Output of a DFT surrogate for possibly hypothetical materials.

ML-HSE06 run on Zn5Mn2Fe8Ga6Te28 [P1, no. 1] finished: predicted band-gap energy = 1.1 eV
ML-HSE06 run on Y3PdO6 [R-3, no. 148] finished: predicted band-gap energy = 2.5 eV
ML-HSE06 run on SrCr3Ni2Sn3Ge9 [I4mm, no. 107] finished: predicted band-gap energy = 0.0 eV
ML-HSE06 run on Rb2WO3(TeO3) [P-43m, no. 215] finished: predicted band-gap energy = 4.6 eV
ML-HSE06 run on B10H12Br4O3 [P2_1, no. 4] finished: predicted band-gap energy = 5.3 eV
ML-HSE06 run on Ba3SiI2 [Fddd, no. 70] finished: predicted band-gap energy = 0.6 eV
ML-HSEsol run on Li31CuS16 [Amm2, no. 38] finished: predicted band-gap energy = 3.6 eV
ML-HSE06 run on NaBi3O5 [Pnma] finished: predicted band-gap energy = 3.2 eV
ML-HSE06 run on Li5V3Cl12 [P-62m, no. 189] finished: predicted band-gap energy = 0.0 eV
ML-HSE06 run on Rb2Al2SO6 [C2/m, no. 12] finished: predicted band-gap energy = 5.6 eV
ML-HSE06 run on HfGeS [P-1, no. 2] finished: predicted band-gap energy = 0.0 eV
ML-HSE06 run on Hf3BN2 [Immm, no. 71] finished: predicted band-gap energy = 0.0 eV
ML-HSE06 run on SrAg2CuF6 [P2_1/c, no. 14] finished: predicted band-gap energy = 3.9 eV
ML-HSE06 run on RbNpSe2 [R-3m, no. 166] finished: predicted band-gap energy = 1.3 eV
ML-G0W0 with spin-orbit coupling run on Ga3Te2S [Cmcm, no. 63] finished: predicted band-gap energy = 1.8 eV
ML-HSE06 run on Na2RbTeF [Imma, no. 74] finished: predicted band-gap energy = 3.0 eV
ML-HSE06 run on Ge7Se12F4 [P-4, no. 81] finished: predicted band-gap energy = 2.6 eV
ML-HSE06 run on Ba3CaO4 [I2_12_12_1, no. 24] finished: predicted band-gap energy = 3.6 eV
ML-HSE06 run on C11H16I2ZnN4 [P-1, no. 2] finished: predicted band-gap energy = 3.8 eV
ML-HSE06 run on La4O5Te [P-3m1, no. 164] finished: predicted band-gap energy = 1.8 eV
ML-HSE06 run on NaAg2YBr6 [R3, no. 146] finished: predicted band-gap energy = 3.8 eV
ML-HSE06 run on Ca3GaReSi8Os4 [P1, no. 1] finished: predicted band-gap energy = 0.2 eV
ML-HSE06 run on Na2InMgSn4 [Cc, no. 9] finished: predicted band-gap energy = 0.4 eV
ML-HSE06 run on SrCaBN2Cl [P2_1/m, no. 11] finished: predicted band-gap energy = 3.9 eV